Estimates from a network trained on simulations for real and hypothetical materials (not calculations)

We ran ML-r2SCAN+rVV10 on TaSn2S6 (space group C2/m, no. 12) and found that its sound velocity v_T (shear mode) is 2.05 km/s. We ran ML-r2SCAN+rVV10 shifted to the HSE06 gap on Ac3SmTe4S2 (space group R3) (remark: 4f levels left out) and found that its estimated onset–gap separation (E_onset − E_gap) is 0.570 eV. We ran ML-DFT (r2SCAN) on VW5Sc2 (space group I4/mmm) and found that its interband imaginary permittivity ε″ at 2 eV is 23.8. We ran ML-r2SCAN+U on Zn2Sr3O6 (space group I23, no. 197) (at 300 K) and found that its percentage contribution of four-phonon processes to the scattering of heat-carrying phonons is 7.9. We ran ML-DFT (r2SCAN) on Mg2Pd5Ba5 (space group C2/m, no. 12) and found that its electronic density of states at the Fermi level N(E_F) is 0.446 per eV per atom. We ran ML-r2SCAN+rVV10 on CuPd (110) on top of B-terminated tantalum diboride (0001) (aluminium diboride type) (remark: this method failed a lab check) and found that its angle of contact is 35 °. We ran ML-DFT (r2SCAN) on Pt3Zr2Hf3 (space group P63/mcm, no. 193) and found that its interband imaginary permittivity ε″ at 3 eV is 13.1. When AgPd14Pt (space group Amm2) is calculated with ML-DFT (r2SCAN), the electronic density of states N(E_F) with SO coupling is 1.30 per eV per atom.